Output of a DFT surrogate for possibly hypothetical materials (not calculations):

* SbTiMn (space group P4/nmm, no. 129): ML-r²SCAN Poisson ratio 0.268